Machine-learning estimates, not calculations

Crystal, Space group, System, Functional, Result
alpha-Al2O3, "R-3c, rhombohedral", manganese–magnesium defect pair (Mn_Al–Mg_Al), ML-predicted HSE, binding energy (positive if they attract) (Mg_Al(0) + Mn_Al(+2) → Mg_Al–Mn_Al(+2)) 0.6 eV
baddeleyite (ZrO2), -, zirconium–gallium defect pair (Zr_i–Ga_Zr), ML-predicted HSE, binding energy (positive if they attract) (between neutral defects) 5.14 eV
wurtzite GaN, "P63mc, hexagonal", sodium–molybdenum defect pair (Na_i–Mo_Ga), surrogate HSE, binding energy (positive if they attract) (between neutral defects) 0.4 eV
quartz (SiO2), "P3221, trigonal", yttrium–carbon defect pair (Y_Si–C_O), surrogate HSE, binding energy (positive if they attract) (Fermi level at the valence band's top) 5.07 eV
m-HfO2, -, sodium–fluorine defect pair (Na_i–F_i), ML-estimated HSE, binding energy (positive if they attract) (between neutral defects) 4.9 eV
diamond cubic Si, Fd-3m, F on Si's site next to Pt on Si's site, surrogate HSE, binding energy (positive if they attract) (F_Si(+1) + Pt_Si(0) → F_Si–Pt_Si(+1)) 1.96 eV
4H-SiC, "P63mc, hexagonal", zinc–bismuth defect pair (Zn_C–Bi_C), estimated HSE, binding energy (positive if they attract) (Bi_C(+1) + Zn_C(0) → Bi_C–Zn_C(+1)) 0.93 eV
diamond-cubic Ge, Fd-3m, vacancy of Ge next to interstitial Cu, ML-estimated HSE, binding energy (positive if they attract) (v_Ge(-2) + Cu_i(+1) → v_Ge–Cu_i(-1)) 1.35 eV